The following values are all machine-learning estimates of the named functional's results, rather than calculations or measurements. Some random noise has been added.

Note that the ML-r2SCAN interfacial dopant segregation energy for P substituting for Si in the interfacial region of Rh2Si/Si(111) (remark: an idealized interface) is -1.24 eV.
At the ML-HSE06 level, the defect-pair binding energy for C substituting for Ge paired with the Co_i defect at nearest-neighbour distance in germanium (remark: all defects neutral) is 1.0 eV.
The ML-HSE06 data give the complex binding energy (sum of the two neutral formation energies minus that of the neutral pair) for the nearest-neighbour configuration of the N_i defect and interstitial Nb in diamond as 6.6 eV.
ML-HSE06 | wurtzite ZnO containing As at a site normally held by O and the Mn interstitial as nearest neighbours | binding energy (neutral pair relative to its separate neutral parts, positive if bound) | 2.3 eV
For a system consisting of a dopant-vacancy complex of composition Al2P2V in germanium, the ML-HSE06 total binding energy (neutral cluster relative to all its separate neutral parts, positive if bound) is 3.7 eV.
With the ML-HSE06 functional, the trap binding energy (last interstitial only, all species neutral, positive if trapped) for the Cr interstitial bound to a dopant-vacancy complex of composition Sn4V in germanium works out to 1.9 eV.
Result for Ag(111) bonded to ZrO2(111) (baddeleyite structure) with 12.1 S atoms per square nanometre in between (remark: not checked against measurements), ML-r2SCAN level, relaxed adhesion energy (work per area to split the interface, minimized over which surface keeps the impurity): 0.1 J/m².
The ML-r2SCAN prediction for the work of separation after relaxation of the Li(110)/ζ-Fe2N-type Mo2C(111) interface with Ti at 1/4 monolayer coverage (remark: not checked against measurements) is 2.13 J/m².
The pair stabilization energy (energy saved by combining two neutral defects into a neutral complex) obtained with ML-HSE06 for a single S interstitial in the first coordination shell of one Fe atom in place of a host In atom in InGaAs2 is 0.69 eV.
The predicted work of separation (relaxed separated slabs minus the joined interface, per unit area, with the impurity on its preferred side) for the Ta(110)/MgO(001) (rock salt structure) interface after the addition of an amount of O equivalent to 3/4 ML (remark: not checked against measurements), using ML-r2SCAN, is about 0.04 J/m2.
Q: What is the ML-r2SCAN+rVV10 separation energy per unit area (after relaxation, impurity kept on the side that minimizes the energy) for the Sn(100)/LaGaO3(120) (orthorhombic perovskite structure) boundary decorated with S at 1 monolayer coverage (remark: this method failed a lab check: a work of adhesion's change between two substrates)? A: 0.43 J/m².
We consider B at a site normally held by Si at the interface between amorphous Hf0.7Al0.3O1.59N0.18 and SiGe(001) (remark: an idealized interface; a learned potential made the glass), for which the ML-r2SCAN interface segregation energy (referenced to the dopant inside the semiconductor, negative if the best interface site attracts it) is -0.6 eV.
Within ML-HSE06, the sequential binding energy (energy with which the preformed neutral cluster holds one further neutral interstitial) for the Au interstitial attached to the vacancy-dopant cluster Ge3V in silicon comes to 5.6 eV.
According to ML-r2SCAN+rVV10, the work of separation for the Au(111)/FeB-type TiSi(001) junction incorporating F at a dose of 6.4e14 cm^-2 (remark: this method has passed no lab check, and failed one on pairs that react) equals 1.2 J/m2.
In this work, the relaxed adhesion energy (work per area to split the interface, minimized over which surface keeps the impurity) for W(110) on tetragonal zirconia-type ZrO2(101) with N at a dose of 1.3e15 cm^-2 trapped beneath the film (remark: not checked against measurements) at the ML-r2SCAN level is 0.9 J/m2.
